Machine-learning estimates:

With ML-DD-r²SCANH with spin-orbit coupling, we obtain for Hg5O4Cl2 (Ibam) an estimated band gap of 1.67 eV. With ML-hybrid DFT (HSE06), we obtain for Y<sub>6</sub>Hf<sub>3</sub>AlRe<sub>3</sub>O<sub>27</sub> (P3m1) an estimated band gap of 2.90 eV. Calculations on Fr<sub>2</sub>Ag<sub>2</sub>TiSe<sub>4</sub> (C222) with ML-hybrid DFT (HSE06) yield an estimated band gap of 2.35 eV. Calculations on Ac<sub>3</sub>GeWS (P-3m1) with ML-hybrid DFT (HSE06) yield an estimated band gap of 0.00 eV. Calculations on ordered Mg<sub>0.75</sub>Zn<sub>0.25</sub>O (Cm) with ML-hybrid DFT (HSE06) yield an estimated band gap of 4.28 eV. With ML-hybrid DFT (HSE06), we obtain for Tl<sub>2</sub>CrNp<sub>3</sub>O<sub>12</sub> (C2/m) an estimated band gap of 2.48 eV. Calculations on LaBiTeO<sub>2</sub> (C2/m) with ML-hybrid DFT (HSE06) yield an estimated band gap of 1.65 eV. With ML-hybrid DFT (HSE06), we obtain for Na2Li4I3N (Cmcm) an estimated band gap of 3.55 eV. With ML-hybrid DFT (HSE06), we obtain for ordered Ag<sub>2</sub>Hg<sub>0.125</sub>Zn<sub>0.875</sub>SiSe<sub>4</sub> (I-4) an estimated band gap of 1.80 eV. With ML-hybrid DFT (HSE06), we obtain for Cs<sub>2</sub>MgICl<sub>11</sub> (P4/ncc) an estimated band gap of 2.58 eV. Calculations on Cs<sub>3</sub>O(PF<sub>6</sub>) (P4/mbm) with ML-hybrid DFT (HSE06) yield an estimated band gap of 5.80 eV. Calculations on GeSi<sub>13</sub>C<sub>14</sub> (Pmm2) with ML-hybrid DFT (HSE06) yield an estimated band gap of 2.37 eV. Calculations on PbMg<sub>15</sub>Se<sub>8</sub>S<sub>8</sub> (C2/m) with ML-hybrid DFT (HSE06) yield an estimated band gap of 2.52 eV. With ML-hybrid DFT (HSE06), we obtain for Ag<sub>2</sub>HfS<sub>3</sub> (Cmcm) an estimated band gap of 1.79 eV. Calculations on tetragonal KZn₂GaSe₄ (I4̄2m, tetragonal) with ML-hybrid DFT (HSE06) yield an estimated band gap of 2.42 eV. Calculations on Rb2Ba6Sb5HO (P-1) with ML-hybrid DFT (HSE06) yield an estimated band gap of 1.27 eV. With ML-hybrid DFT (HSE06), we obtain for CV2S6 (C2/m) an estimated band gap of 0.35 eV. Calculations on Mg<sub>3</sub>WN<sub>4</sub> (I-42m) with ML-hybrid DFT (HSE06) yield an estimated band gap of 4.34 eV. Calculations on GaInSe<sub>3</sub> (Cc) with ML-hybrid DFT (HSE06) yield an estimated band gap of 1.85 eV. With ML-hybrid DFT (HSE06), we obtain for LiSrBiS3 (Pnma) an estimated band gap of 2.28 eV. With ML-hybrid DFT (HSE06), we obtain for Cu<sub>6</sub>As (P2<sub>1</sub>) an estimated band gap of 0.00 eV. With ML-hybrid DFT (HSE06), we obtain for ordered Hf<sub>1.5</sub>Zr<sub>1.5</sub>MgSe (I4<sub>1</sub>md) an estimated band gap of 0.00 eV. Calculations on CaCu2SiSeS3 (Cm) with ML-hybrid DFT (HSE06) yield an estimated band gap of 2.78 eV. Calculations on LaBi<sub>3</sub>V<sub>4</sub>O<sub>16</sub> (C222) with ML-hybrid DFT (HSE06) yield an estimated band gap of 3.95 eV.